Cu2InAlSeS3 (P1), Mg on Al's site / an ML model of the study of a defect (r2SCAN, against HSE06's band edges) (remark: further charges may be stable) / formation energy of the defect with the Fermi level at mid-gap, under growth conditions that favour it: 0.3 eV
orthorhombic PaRb3O4 (Cmmm), Ba dopant on a Pa site, growth conditions most conducive to defect formation / ML-r2SCAN with HSE06 band edges (remark: further charges may be stable) / defect formation energy at mid-gap: 1.0 eV
SiP (Cmc21), O on P's site, in the growth that favours it most / ML-r2SCAN+rVV10 with HSE06 band edges (remark: further charges may be stable) / defect formation energy at mid-gap: 2.6 eV
orthorhombic HfS3 (Cmcm), Cl dopant on a S site, growth conditions most conducive to defect formation / ML-r2SCAN+rVV10 with HSE06 band edges (remark: further charges may be stable) / defect formation energy at mid-gap: 0.8 eV
rhombohedral NbO2Cl (R-3m), native Nb interstitial, growth conditions most conducive to defect formation / ML-r2SCAN with HSE06 band edges (remark: further charges may be stable) / defect formation energy at mid-gap: -2.1 eV
orthorhombic CaBaO2 (Pnma), Y dopant on a Ba site, growth conditions most conducive to defect formation / ML-r2SCAN with HSE06 band edges (remark: further charges may be stable) / defect formation energy at mid-gap: -0.5 eV
Ba3BiP (Pm-3m), Y on Ba's site, in the growth that favours it most / ML-r2SCAN with HSE06 band edges (remark: further charges may be stable) / defect formation energy at mid-gap: 0.6 eV
hexagonal BiTlS2 (P63/mmc), native Bi interstitial, growth conditions most conducive to defect formation / ML-r2SCAN+rVV10 with HSE06 band edges (remark: further charges may be stable) / defect formation energy at mid-gap: 1.6 eV
orthorhombic Ga2ZnS4 (Fddd), S-on-Ga antisite, growth conditions most conducive to defect formation / ML-r2SCAN with HSE06 band edges (remark: further charges may be stable) / defect formation energy at mid-gap: 2.3 eV
orthorhombic ZnMg2SeS2 (Cmc21), O dopant on a Zn site, growth conditions most conducive to defect formation / ML-r2SCAN with HSE06 band edges (remark: further charges may be stable) / defect formation energy at mid-gap: 2.8 eV
tetragonal Fe12GeO20 (P4/m), vacant Fe site, growth conditions most conducive to defect formation / ML-r2SCAN with HSE06 band edges (remark: further charges may be stable) / defect formation energy at mid-gap: 3.2 eV
Ba4MgSi2N6 (Fddd), K on Ba's site, in the growth that favours it most / ML-r2SCAN with HSE06 band edges (remark: further charges may be stable) / defect formation energy at mid-gap: 0.9 eV
monoclinic La2SiO5 (C2/c), Al dopant on a Si site, growth conditions most conducive to defect formation / ML-r2SCAN with HSE06 band edges (remark: further charges may be stable) / defect formation energy at mid-gap: 0.0 eV
GeSe2 (Fdd2), As on Se's site / an ML model of the study of a defect (r2SCAN+rVV10, against HSE06's band edges) (remark: further charges may be stable) / formation energy of the defect with the Fermi level at mid-gap, under growth conditions that favour it: 1.0 eV
orthorhombic MgK2SiS4 (Fddd), vacant K site, growth conditions most conducive to defect formation / ML-r2SCAN+rVV10 with HSE06 band edges (remark: further charges may be stable) / defect formation energy at mid-gap: -0.1 eV
tetragonal TiSr2O3F2 (P4/nmm), Pm dopant on a Sr site, growth conditions most conducive to defect formation / ML-r2SCAN with HSE06 band edges (remark: further charges may be stable) / defect formation energy at mid-gap: -1.0 eV
monoclinic ScCuSrSe3 (P21/m), Mg dopant on a Cu site, growth conditions most conducive to defect formation / ML-r2SCAN with HSE06 band edges (remark: further charges may be stable) / defect formation energy at mid-gap: 0.9 eV
Ca3Ti2O7 (Cmc21), Cu on Ti's site, in the growth that favours it most / ML-r2SCAN with HSE06 band edges (remark: further charges may be stable) / defect formation energy at mid-gap: 0.8 eV
tetragonal Al2CS (P-4m2), Zn dopant on a C site, growth conditions most conducive to defect formation / ML-r2SCAN with HSE06 band edges (remark: further charges may be stable) / defect formation energy at mid-gap: 2.2 eV
triclinic GaZn3AgS5 (P1), N dopant on a S site / an ML model of the study of a defect (r2SCAN, against HSE06's band edges) (remark: further charges may be stable) / formation energy of the defect with the Fermi level at mid-gap, under growth conditions that favour it: 2.3 eV
zinc-blende MgTe, I dopant on a Te site, growth conditions most conducive to defect formation / ML-r2SCAN+rVV10 with HSE06 band edges (remark: further charges may be stable) / defect formation energy at mid-gap: 0.0 eV
orthorhombic La2Ca2O5 (Cmce), H interstitial / an ML model of the study of a defect (r2SCAN, against HSE06's band edges) (remark: further charges may be stable) / formation energy of the defect with the Fermi level at mid-gap, under growth conditions that favour it: 0.9 eV
tetragonal ZnN2 (P43212), Si dopant on a N site, growth conditions most conducive to defect formation / ML-r2SCAN with HSE06 band edges (remark: further charges may be stable) / defect formation energy at mid-gap: 5.6 eV
orthorhombic BeHg2Te3 (Cmc21), Ni dopant on a Be site, growth conditions most conducive to defect formation / ML-r2SCAN+rVV10 with HSE06 band edges (remark: further charges may be stable) / defect formation energy at mid-gap: 0.6 eV
zircon-type TaBO4, H interstitial / an ML model of the study of a defect (r2SCAN, against HSE06's band edges, with one trapped carrier's self-interaction removed) (remark: further charges may be stable) / formation energy of the defect with the Fermi level at mid-gap, under growth conditions that favour it: 1.3 eV
monoclinic MgBa2Si2O7, P dopant on a Si site, growth conditions most conducive to defect formation / ML-r2SCAN with HSE06 band edges (remark: further charges may be stable) / defect formation energy at mid-gap: -0.2 eV
tetragonal CuS3P2Si2 (P-4m2), S-on-Cu antisite, growth conditions most conducive to defect formation / ML-r2SCAN+rVV10 with HSE06 band edges (remark: further charges may be stable) / defect formation energy at mid-gap: 2.2 eV
monoclinic TaKS5 (P21/c), vacant Ta site, growth conditions most conducive to defect formation / ML-r2SCAN with HSE06 band edges (remark: further charges may be stable) / defect formation energy at mid-gap: 1.5 eV
brownmillerite In2Ba2O5, Sn dopant on an In site, growth conditions most conducive to defect formation / ML-r2SCAN with HSE06 band edges (remark: further charges may be stable) / defect formation energy at mid-gap: -0.4 eV
triclinic LaBa2AsO6 (P-1), F dopant on an O site, growth conditions most conducive to defect formation / ML-r2SCAN with HSE06 band edges (remark: further charges may be stable) / defect formation energy at mid-gap: 0.8 eV
rhombohedral ZnCd4S5 (R3m), O dopant on a S site, growth conditions most conducive to defect formation / ML-r2SCAN with HSE06 band edges (remark: further charges may be stable) / defect formation energy at mid-gap: 0.5 eV
rhombohedral AgMg2LaSe3S (R3m), vacant Ag site, growth conditions most conducive to defect formation / ML-r2SCAN+rVV10 with HSE06 band edges (remark: further charges may be stable) / defect formation energy at mid-gap: -0.2 eV